A fitted model's guesses (not calculations):

Calculations on AgAl(SO4)2 [P-3] with ML-DFT (r2SCAN) yield an estimated Eg of 4.68 eV.
With ML-DFT (r2SCAN), we obtain for the (100) surface of Mg2Pd3Sn [Cmmm] a ΔE_H* (r2SCAN) of -0.38 eV.
With an ML model of a dielectric-dependent hybrid + SOC, we obtain for the AgSbO3/PbTi0.75Hf0.25O3 interface on a (001) PbTiO3 substrate (remark: this method failed a lab check) a conduction band offset (PbHf0.25Ti0.75O3 relative to AgSbO3) of 1.98 eV.
Calculations on Ca migration by the interstitial mechanism in Ca3SmRhO6 [R-3c] (charge: 2, path: the easiest) with ML-HSE06 on a learned potential's paths yield an Em of 0.27 eV.
With ML-hybrid DFT (HSE06), we obtain for ZrF4 [C2/c] an estimated Eg of 7.54 eV.
Calculations on CdCu16S32Si8Sr7 [C2] with ML-r2SCANh yield an estimated Eg of 2.54 eV.
With ML-r2SCAN+rVV10 with HSE06 band edges, we obtain for the MgSe2(110)/Bi2O2Se(103) heterointerface a valence band offset (MgSe2 relative to Bi2O2Se) of 0.18 eV.
With ML-r2SCAN+rVV10, we obtain for the TaAs(001)/IrF3(01-12) interface (remark: this method failed a lab check) a W_sep of 3.80 J m-2.
With ML-DFT (r2SCAN), we obtain for an intermetallic Y2CoIrGa(0 1 0) slab [Imm2] a WF of 2.60 eV.
With ML-hybrid DFT (HSE06), we obtain for Sc6Sb2TeAs11 [C2/m] an estimated Eg of 0.00 eV.
With ML-DFT (r2SCAN), we obtain for the (0001) surface of AgGaCr2O8 [P-3] an E_vac − E_VBM of 7.00 eV.
With ML-DFT (PBEsol), we obtain for Sc6B2O [R-3m] a formation energy from the elements of -0.91 eV/atom.
With ML-DFT (r2SCAN), we obtain for the strontium nickel indium oxide Sr2NiInO5 [Cmc2_1] a CBM effective mass of 3.7 m0.
With ML-r2SCAN with HSE06 band edges, we obtain for ScPd3 on GaAs(001) (remark: this method failed a lab check) a Schottky barrier height for electrons of 0.51 eV.
With ML-DFT (r2SCAN), we obtain for Cu4Ge2O11Zn3Zr [P-1] a CBM effective mass of 0.49 m0.
Calculations on ML PdSe2 supported on graphite with ML-r2SCAN+rVV10 yield an energy per unit area to separate the interface into unrelaxed slabs of 0.33 J m-2.
With ML-DFT (r2SCAN), we obtain for Si8C7ONH [R3m] an estimated Eg of 1.64 eV.
Calculations on the (0 1 1) surface plane of cesium scandium beryllium telluride CsScBeTe3 [Cmcm] with ML-DFT (r2SCAN) yield a surface energy σ of 0.26 J m-2.
Calculations on the tantalum manganese iron selenide Ta4MnFeSe8 [Fd-3m] with ML-hybrid DFT (HSE06) yield an estimated Eg of 0.00 eV.
Calculations on Cu2O4Si [R-3] with ML-r2SCAN+U yield a bulk modulus K of 126 GPa.
With ML-DD-RSH-CAM, we obtain for a Cl-on-S substitution (Cl_S) in LaPS [Pnma] (remark: further charges may be stable) a (1+/0) CTL above the VBM of 0.76 eV.
With ML-DFT (r2SCAN), we obtain for Li3B2TeMo6Rh4 [I4/mmm] a formation energy from the elements of -0.29 eV/atom.
With ML-DFT (r2SCAN), we obtain for a B3Ca4LaO10(0 1 0) slab [Cm] (from the bulk band edges) an E_vac − E_VBM of 5.79 eV.
Calculations on a dilute Zr dopant in W [Pm-3n] with ML-DFT (r2SCAN) yield a solution energy relative to the elemental solute of 0.54 eV.